# Predictions of a model fitted to DFT for real and hypothetical materials (not calculations)

* Ir(111) [Fm-3m]/CuInS2(101) [I-42d] interface: ML-r2SCAN+rVV10 interface dipole 0.53 eV